Rough figures, taken from calculations and perturbed at random

Calculations on P interstitial, q = -1 in β-Si3N4 with approximate r2SCAN yield a kinetic barrier to long-range diffusion (along [0 0 1]) of 0.28 eV.
Calculations on Sn interstitial [+2] in GaSb (F-43m) (zinc-blende) with approximate r2SCAN yield an activation energy for migration (in all three dimensions) of 1.61 eV.